Properties predicted by machine learning for real and hypothetical materials.

[ML-r2SCAN+rVV10 with HSE06 band edges] BaSrTi2O6(100) [perovskite (110)] deposited on CaF2(111): valence band offset of BaSrTi2O6 with respect to CaF2 = 3.0 eV
[ML-r2SCAN+rVV10 with HSE06 band edges] Fm-3m LiBr(100) on Fm-3m GeTe(100): valence band offset of LiBr with respect to GeTe = -2.9 eV
[ML-r2SCAN+rVV10 with HSE06 band edges] P63/mmc MoSe2(0001) on P4/nmm PbBrF(001): valence band offset of MoSe2 with respect to PbBrF = 2.3 eV
[ML-r2SCAN+rVV10 with HSE06 band edges] Te3SeO8(001) deposited on CuInSe2(101): valence band offset of Te3SeO8 with respect to CuInSe2 = -2.1 eV
[ML-r2SCAN+rVV10 with HSE06 band edges] RbLuSe2(10-11) deposited on Ca2MgN2(001) (I4/mmm): valence band offset of RbLuSe2 with respect to Ca2MgN2 = -2.2 eV
[ML-r2SCAN+rVV10 with HSE06 band edges] Amm2 BaTiO3(100) on P4/nmm CaHI(001): valence band offset of BaTiO3 with respect to CaHI = 0.0 eV
[ML-r2SCAN+rVV10 with HSE06 band edges] RbErS2(10-11) deposited on Ga2AsP(001) [zincblende (100)] (remark: 4f levels left out): valence band offset of RbErS2 with respect to Ga2AsP = -1.8 eV
[ML-r2SCAN+rVV10 with HSE06 band edges] SrCO3(101) deposited on MgGeN2(100), coincidence cell 2: valence band offset of SrCO3 with respect to MgGeN2 = -1.8 eV
[ML-r2SCAN+rVV10 with HSE06 band edges] Fm-3m MgS(100) on P4/nmm LaOF(100): valence band offset of MgS with respect to LaOF = 1.9 eV
[ML-r2SCAN+rVV10 with HSE06 band edges] P-3m1 Sm2O2S(0001) on Immm Na2PtO2(010), fit 2 (remark: 4f levels left out): valence band offset of Sm2O2S with respect to Na2PtO2 = -0.8 eV
[ML-r2SCAN+rVV10 with HSE06 band edges] K2HgO2(001) deposited on AlSb(110): valence band offset of K2HgO2 with respect to AlSb = 0.2 eV
[ML-r2SCAN+rVV10 with HSE06 band edges] TlBr(110) deposited on Ba2CaWO6(001), coincidence cell 3: valence band offset of TlBr with respect to Ba2CaWO6 = 1.4 eV
[ML-r2SCAN+rVV10 with HSE06 band edges] InPO4(011) deposited on hexagonal MoS2(0001): valence band offset of InPO4 with respect to MoS2 = -2.9 eV
[ML-r2SCAN+rVV10 with HSE06 band edges] Pm-3m BaZrO3(110) on P4/nmm PbBrF(001): valence band offset of BaZrO3 with respect to PbBrF = -0.1 eV
[ML-r2SCAN+rVV10 with HSE06 band edges] F-43m ZnS(100) on I41/a CaMoO4(001): valence band offset of ZnS with respect to CaMoO4 = 3.0 eV
[ML-r2SCAN+rVV10 with HSE06 band edges] trigonal Si3N4(10-10) deposited on SrZnO2(100): valence band offset of Si3N4 with respect to SrZnO2 = 0.5 eV
[ML-r2SCAN+rVV10 with HSE06 band edges] Ba3V2O8(0001) deposited on Al5C3N(0001): valence band offset of Ba3V2O8 with respect to Al5C3N = -3.2 eV
[ML-r2SCAN+rVV10 with HSE06 band edges] Ba2PbO4(110) deposited on AlGaN2(100) [wurtzite (11-20)]: valence band offset of Ba2PbO4 with respect to AlGaN2 = -0.7 eV
[ML-r2SCAN+rVV10 with HSE06 band edges] Li2Te(111) deposited on Ba2Bi2O5(011): valence band offset of Li2Te with respect to Ba2Bi2O5 = 1.2 eV
[ML-r2SCAN+rVV10 with HSE06 band edges] CsAgO(101) deposited on Sb2Te3(0001): valence band offset of CsAgO with respect to Sb2Te3 = -0.3 eV
[ML-r2SCAN+rVV10 with HSE06 band edges] GeF2(011) deposited on LaCuOS(001): valence band offset of GeF2 with respect to LaCuOS = -2.3 eV
[ML-r2SCAN+rVV10 with HSE06 band edges] LaCuOSe(102) deposited on CuGaS2(110): valence band offset of LaCuOSe with respect to CuGaS2 = 0.4 eV
[ML-r2SCAN+rVV10 with HSE06 band edges] Rh2S3(001) deposited on trigonal SiO2(10-10), coincidence cell 2: valence band offset of Rh2S3 with respect to SiO2 = 3.2 eV
[ML-r2SCAN+rVV10 with HSE06 band edges] GaP(110) deposited on ZrGeTe4(010): valence band offset of GaP with respect to ZrGeTe4 = -0.6 eV